Estimates for ideal, clean interfaces

compound, theory, remark, separation work [J/m²]
Fm-3m NbC(100) on I-42d SiO2(110), ML-r2SCAN+rVV10, this method failed a lab check: work of separation, 1.3
platinum(100) on bismuth tetratitanate (201), ML-r2SCAN+rVV10, this method failed a lab check: work of separation, 1.13
hafnium diboride (10-11) on rhodium(III) sulfide (010), ML-r2SCAN+rVV10, this method failed a lab check: work of separation, 2.56
Mo3Ge(100) on Zr9S2(001), ML-r2SCAN+rVV10, -, 4.47
P-62m TaN(11-20) on R-3m Bi(01-12), ML-r2SCAN+rVV10, -, 0.68
dinickel silicide (101) on Bi2TeO6(110), ML-r2SCAN+rVV10, this method failed a lab check: work of separation, 2.21
MgAg(100) on AlGaN2(110) [wurtzite (10-10)], ML-r2SCAN+rVV10, this method failed a lab check: work of separation, 1.91
Zr5Al3C(0001) on arsenic telluride (001), ML-r2SCAN+rVV10, this method failed a lab check: work of separation, 2.88
Hf3Te2(001) on cubic cadmium sulfide (100), ML-r2SCAN+rVV10, this method failed a lab check: work of separation, 0.32
PrMg(110) on hexagonal boron nitride (0001), ML-r2SCAN+rVV10, this method failed a lab check: work of separation, 0.31
niobium arsenide (101) on LaPb3(111), ML-r2SCAN+rVV10, -, 1.83
tungsten ditelluride (001) on CaGa2As2(10-14), ML-r2SCAN+rVV10, this method failed a lab check: work of separation, 0.41